Values estimated by a neural network for possibly hypothetical materials.

ML-r²SCAN run on Sn16O31 (space group C2/m) finished: compression modulus = 192 GPa